Machine-learning estimates, not calculations

compound	theory	remark	work of separation [J/m²]
copper gallium sulfide (110) (I4̄2d) on top of carbon(100) (Fd3̄m)	estimated r2SCAN+rVV10	-	3.32
rhodium(111)/Re-terminated rhenium diboride (0001)	estimated r2SCAN+rVV10	this method has passed no lab check, and failed one on pairs that react	5.39
NbRuSb(110) (F4̄3m) on top of barium zirconate (110) (Pm3̄m)	estimated r2SCAN+rVV10	-	2.14
platinum(111) (Fm3̄m) on top of molybdenum diboride (101̄1) (R3̄m)	estimated r2SCAN+rVV10	-	4.68
Fd-3m MgCu2(111) on P42/nmc ZrO2(001)	estimated r2SCAN+rVV10	this method failed a lab check: work of separation	1.22
Mn₂Au(110) (I4/mmm) on top of MgAg(111) (Pm3̄m)	estimated r2SCAN+rVV10	-	2.08
Im-3m Mo(100) on Pm-3m LaSn3(100)	estimated r2SCAN+rVV10	-	3.2
hafnium dodecaboride (111) (Fm3̄m) on top of ceria(111) (Fm3̄m)	estimated r2SCAN+rVV10	this method failed a lab check: work of separation	2.26
ZrRu(100) (Pm3̄m) on top of barium hexafluorotitanate (112̄0) (R3̄m)	estimated r2SCAN+rVV10	this method failed a lab check: work of separation	1.61
Pnna BiNbO4(110) on C2/c LaNbO4(110)	estimated r2SCAN+rVV10	-	1.14
Li(110) on MoN-ended MoN(11−20) (δ-MoN structure)	estimated r2SCAN+rVV10	this method has passed no lab check, and failed one on pairs that react	2.4
Pm-3n V3Si(100) on Pmmm KAuO2(001)	estimated r2SCAN+rVV10	this method failed a lab check: work of separation	0.41
Fm-3m Rb2O(111) on Fm-3m LiI(110)	estimated r2SCAN+rVV10	-	0.26
F-43m ZnS(110) on Immm CsS(011)	estimated r2SCAN+rVV10	-	0.25
tantalum triselenide (102̄) (P2₁/m) on top of FeNi₃(110) (Pm3̄m)	estimated r2SCAN+rVV10	-	2.32
MgAg(110) (Pm3̄m) on top of ruthenium(0001) (P6₃/mmc)	estimated r2SCAN+rVV10	-	3.09
P63/mmc BaNiO3(10-10) on Ibam SiS2(100)	estimated r2SCAN+rVV10	-	0.17
titanium monoselenide (101̄0) (P6₃/mmc) on top of LaPt₂(111) (Fd3̄m)	estimated r2SCAN+rVV10	-	1.78
zirconium monogermanide (001) (Pnma) on top of Ag₃PSe₄(010) (Pmn2₁)	estimated r2SCAN+rVV10	this method failed a lab check: work of separation	1.54
I4/mcm Fe2B(101) on Pm-3m CuAu3(110)	estimated r2SCAN+rVV10	-	3.15
PdCoO₂(011̄2) (R3̄m) on top of tantalum triselenide (001) (P2₁/m)	estimated r2SCAN+rVV10	-	0.63
Pm-3n V3Sb(110) on Im-3m Cr(110)	estimated r2SCAN+rVV10	-	4.52
Fm-3m LaSb(100) on Im-3m W(100)	estimated r2SCAN+rVV10	-	3.24
ditantalum nitride (101̄0) (P3̄1m) on top of Cu₃VS₄(110) (P4̄3m)	estimated r2SCAN+rVV10	this method failed a lab check: work of separation	2.15
beryllium(0001)/Ti-terminated Ti₂SC(0001)	estimated r2SCAN+rVV10	this method has passed no lab check, and failed one on pairs that react	4.11
MgMoN₂(101̄0) (P6₃/mmc) on top of ruthenium diphosphide (010) (Pnnm)	estimated r2SCAN+rVV10	-	1.98
dimolybdenum carbide (010) (Pbcn) on top of tin dioxide (100) (P4₂/mnm)	estimated r2SCAN+rVV10	this method failed a lab check: work of separation	2.72
Pnma PtGe(011) on P6/mmm HfB2(10-11)	estimated r2SCAN+rVV10	-	2.63
scandium monogermanide (001) (Cmcm) on top of nickel(110) (Fm3̄m)	estimated r2SCAN+rVV10	-	3.32
tungsten mononitride (101̄0) (P6̄m2) on top of zirconium ditelluride (0001) (P3̄m1)	estimated r2SCAN+rVV10	-	0.43
silver subfluoride (011̄1) (P3̄m1) on top of PtSn₂(110) (Fm3̄m)	estimated r2SCAN+rVV10	-	1.31
Y₃Ge₅(001) (Fdd2) on top of Sr₃Sn₂O₇(100) (Cmcm)	estimated r2SCAN+rVV10	this method failed a lab check: work of separation	0.63